Machine-learning estimates, not calculations

We ran estimated HSE06 on F_i–Mg_Ga in beta-Ga2O3 and found that its Eb for (Mg_Ga–F_i)^{-} from Mg_Ga^{-} + F_i^{0} (> 0 is attractive) is 0.47 eV.